Surrogate-model predictions

Formula; Method; Remark; Result
P63/mmc Dy(10-10) on Pm-3m VIr3(110); ML-r2SCAN+rVV10; -; work per unit area to separate the interface into two free surfaces 4.91 J m-2
NbP (103)/CaPdF6 (10-11) interface; ML-r2SCAN+rVV10; this method failed a lab check: work of separation; work per unit area to separate the interface into two free surfaces 2.15 J m-2
CuAu (110)/Bi2Se3 (0001) interface; ML-r2SCAN+rVV10; this method failed a lab check: work of separation; work per unit area to separate the interface into two free surfaces 0.9 J m-2
SnO2 (100)/IrF3 (01-12) interface; ML-r2SCAN+rVV10; -; work per unit area to separate the interface into two free surfaces 1.66 J m-2
CuZn(110) on VSi2(0001) (C40 structure); ML-r2SCAN+rVV10; this method has passed no lab check, and failed one on pairs that react; reversible work per unit area to separate the interface into two free surfaces 2.83 J m-2
RuO2 (100)/ZnF2 (100) interface; ML-r2SCAN+rVV10; this method failed a lab check: work of separation; work per unit area to separate the interface into two free surfaces 2.2 J m-2
NbP (103)/ZrRu (110) interface; ML-r2SCAN+rVV10; -; work per unit area to separate the interface into two free surfaces 3.77 J m-2
In(101) on AlF3(01−12) (rhombohedral trifluoride structure); ML-r2SCAN+rVV10; this method failed a lab check: a work of adhesion's change between two substrates; reversible work per unit area to separate the interface into two free surfaces 0.26 J m-2
CoAl (110)/Pd (111) interface; ML-r2SCAN+rVV10; -; work per unit area to separate the interface into two free surfaces 4.3 J m-2
WSi2 (110)/VRh3 (100) interface; ML-r2SCAN+rVV10; -; work per unit area to separate the interface into two free surfaces 5.23 J m-2
AlB2-type YSi2 (10-11)/Nb6C5 (110) interface; ML-r2SCAN+rVV10; -; work per unit area to separate the interface into two free surfaces 2.57 J m-2
MoSi2 (101)/HoTe (100) interface; ML-r2SCAN+rVV10; -; work per unit area to separate the interface into two free surfaces 1.78 J m-2
Sr2ZnN2 (001)/Mg3Sb2 (0001) interface; ML-r2SCAN+rVV10; -; work per unit area to separate the interface into two free surfaces 1.45 J m-2
Re (10-10)/CaCl2 (100) interface; ML-r2SCAN+rVV10; this method failed a lab check: work of separation; work per unit area to separate the interface into two free surfaces 0.68 J m-2
Fm-3m Cu(100) on P-42m AgIn5Se8(001); ML-r2SCAN+rVV10; this method failed a lab check: work of separation; work per unit area to separate the interface into two free surfaces 1.15 J m-2
Nb (100)/PbClF (001) interface; ML-r2SCAN+rVV10; this method failed a lab check: work of separation; work per unit area to separate the interface into two free surfaces 1.36 J m-2
TiW (111) [bcc (111)]/NdSb (100) interface; ML-r2SCAN+rVV10; -; work per unit area to separate the interface into two free surfaces 2.41 J m-2
Ni(111) on Ti-ended Ti2GaC(0001) (211 MAX structure); ML-r2SCAN+rVV10; this method has passed no lab check, and failed one on pairs that react; reversible work per unit area to separate the interface into two free surfaces 5.37 J m-2
P63/mmc Dy(10-10) on Fm-3m ErAs(100); ML-r2SCAN+rVV10; -; work per unit area to separate the interface into two free surfaces 1.77 J m-2
ThTe (110)/Bi2SiO5 (100) interface; ML-r2SCAN+rVV10; this method failed a lab check: work of separation; work per unit area to separate the interface into two free surfaces 3.37 J m-2
PtSi (100)/Bi4O7 (100) interface; ML-r2SCAN+rVV10; this method failed a lab check: work of separation; work per unit area to separate the interface into two free surfaces 2.36 J m-2
Hf3AlN (001)/BaMoO3 (110) interface; ML-r2SCAN+rVV10; -; work per unit area to separate the interface into two free surfaces 2.4 J m-2
WC (11-20)/Nb3Au (110) interface; ML-r2SCAN+rVV10; -; work per unit area to separate the interface into two free surfaces 5 J m-2
Ti2GaN (0001)/LiO (11-20) interface; ML-r2SCAN+rVV10; this method failed a lab check: work of separation; work per unit area to separate the interface into two free surfaces 8.6 J m-2